| compound | symmetry | theory | minimum Drude plasma frequency over polarization directions [eV] |
|---|---|---|---|
| Nb4MoMn5 | P4/mmm | ML-r2SCAN meta-GGA | 3.51 |